Rough figures, taken from calculations and perturbed at random

| Compound | Symmetry | Case | Functional | Result |
|---|---|---|---|---|
| polar orthorhombic hafnium oxide | Pca2_1 | lanthanum-strontium pair (LaHf–SrHf) | approximate DFT-HSE06 | (-/3-) transition level above the valence band 1.98 eV |
| c-indium oxide | - | molybdenum substituting for indium (MoIn) | approximate DFT-HSE06 | (3+/2+) triple donor level above the valence band 1.68 eV |